# Estimates from a network trained on simulations for possibly hypothetical materials

crystal; space group; theory; estimated energy band gap [eV]
V2InNi2BiSe6; P1; ML-HSE06; 0.83
RbBa2SiO4F; I4/mcm; ML-HSE06; 6.13
Ba2Nb4InO9; P31m, trigonal; ML-HSE06; 0.04
YAsS3; Pnma, orthorhombic; ML-HSE06; 1.41
CrMnGe2; P2_1/m, monoclinic; ML-HSE06; 0.00
Mg4In5; Cmmm, orthorhombic; ML-HSE06; 0.00
Ba2TiSiP4; Fddd; ML-HSE06; 1.04
Ga2Zn3Sn6; Cmcm, orthorhombic; ML-HSE06; 0.00
Li3NbS4; I-43m, cubic; ML-HSE06; 2.21
Mg3ZnGe2Si2As8; P-4, tetragonal; ML-HSE06; 1.62
Cu5(OH3)4(CO)6; P2_1/c, monoclinic; ML-HSE06; 3.31
Ca2AuP; P-1, triclinic; ML-HSE06; 0.52
Ca9V4Ge3N8; P-6m2; ML-HSE06; 0.00
MgZn3S4; P-43m, cubic; ML-G0W0 with spin-orbit coupling; 4.04
PdTa2O7; C222_1, orthorhombic; ML-HSE06; 2.07
Sr12Mn2Sn2C7N20; P21; ML-HSE06; 1.96